Machine-learning estimates for possibly hypothetical materials.

[an ML model of the study of a defect (r2SCAN, against HSE06's band edges)] La4Bi2O9 (P1), F-on-O substitution (remark: further charges may be stable): defect's formation energy in mid-gap, under the growth that favours it = 0.13 eV
[ML-r2SCAN+rVV10 with HSE06 band edges] Ge4SiSe6 (Cc), vacant Se site, growth conditions giving the lowest defect formation energy (remark: further charges may be stable): formation energy with Fermi level in mid gap = 1.50 eV
[ML-r2SCAN+rVV10 with HSE06 band edges] MgCaTe2 (P3m1), Gd-on-Mg substitution, growth conditions giving the lowest defect formation energy (remark: further charges may be stable): formation energy with Fermi level in mid gap = 0.22 eV
[an ML model of the study of a defect (r2SCAN+rVV10, against HSE06's band edges)] AgCu7In8S16 (I-4), interstitial H (remark: further charges may be stable): defect's formation energy in mid-gap, under the growth that favours it = 1.29 eV
[ML-r2SCAN+rVV10 with HSE06 band edges] Ag7BiCu8Al16S32 (Cmm2), Bi vacancy, in the growth that favours it most (remark: further charges may be stable): formation energy with Fermi level in mid gap = 0.66 eV
[ML-r2SCAN with HSE06 band edges] NaPbB5O9 (P2_1/c), Sr-on-Na substitution, growth conditions giving the lowest defect formation energy (remark: further charges may be stable): formation energy with Fermi level in mid gap = 0.54 eV
[ML-r2SCAN with HSE06 band edges] CuInO2 (R-3m), interstitial Pd, growth conditions giving the lowest defect formation energy (remark: further charges may be stable): formation energy with Fermi level in mid gap = 2.09 eV
[ML-r2SCAN with HSE06 band edges] Sr2CoC2S2N6 (C2/m), vacant N site, growth conditions giving the lowest defect formation energy (remark: further charges may be stable): formation energy with Fermi level in mid gap = 1.65 eV
[ML-r2SCAN with HSE06 band edges] Sn(SO4)2 (P-3), Ru-on-Sn substitution, growth conditions giving the lowest defect formation energy (remark: further charges may be stable): formation energy with Fermi level in mid gap = 0.82 eV
[ML-r2SCAN+rVV10 with HSE06 band edges] CdZnTe2 (Cm), Li-on-Cd substitution, growth conditions giving the lowest defect formation energy (remark: further charges may be stable): formation energy with Fermi level in mid gap = -0.07 eV
[ML-r2SCAN with HSE06 band edges] Ag2CdSnSe3Te (P21/c), Cd vacancy, in the growth that favours it most (remark: further charges may be stable): formation energy with Fermi level in mid gap = 1.12 eV
[ML-r2SCAN with HSE06 band edges] Y4SiO8 (Pnma), vacant O site, growth conditions giving the lowest defect formation energy (remark: further charges may be stable): formation energy with Fermi level in mid gap = -0.13 eV